Estimated by a model fitted to DFT

{"formula": "molybdenite (MoS2)", "sg": "P63/mmc", "case": "substitutional Cl on the S site immediately neighbouring Al substituting for Mo", "xc": "surrogate HSE06", "neutral binding energy [eV]": 1.91}
{"formula": "bixbyite In2O3", "sg": "Ia-3", "case": "N on O's site next to Sc on In's site", "xc": "surrogate HSE06", "defect-pair binding energy for N_O(0) + Sc_In(0) → N_O–Sc_In(0) [eV]": -0.06}
{"formula": "antiferrodistortive SrTiO3", "case": "1NN complex of substitutional Zn on the Ti site with Li on the Ti sublattice", "xc": "ML-predicted HSE06", "pair binding energy at total charge -1 [eV]": 0.6}
{"formula": "monoclinic ZrO2", "sg": "P21/c", "case": "antimony substituting for zirconium paired with a H_i interstitial", "xc": "ML-estimated HSE06", "charge-conserving binding energy for Sb_Zr(-1) + H_i(-1) → Sb_Zr–H_i(-2) [eV]": 0.04}